{"compound": "palladium dioxide", "space_group": "No. 194", "system": "substitutional iodine impurity at the oxygen site, in the growth environment that most promotes this defect", "method": "ML-r²SCAN+rVV10 with HSE06 band edges", "remark": "further charges may be stable", "energy of defect formation with the Fermi level at the gap centre [eV]": 3.63}
{"compound": "strontium cyanamide", "space_group": "No. 166", "system": "substitutional lanthanum impurity at the strontium site, in the growth environment that most promotes this defect", "method": "ML-r²SCAN with HSE06 band edges", "remark": "further charges may be stable", "energy of defect formation with the Fermi level at the gap centre [eV]": -0.37}